Estimates from a network trained on simulations.

Calculations on SrAgSb in P6$_3$/mmc, no. 194 (evaluated at temperature T = 300 K) with ML-r²SCAN+rVV10 yield a lattice thermal conductivity along the c axis of 1.4 W/m-K.

With ML-r²SCAN, we obtain for CuMn3Se4 in Pm-3m an energy of the lowest-lying plasmon of 11 eV.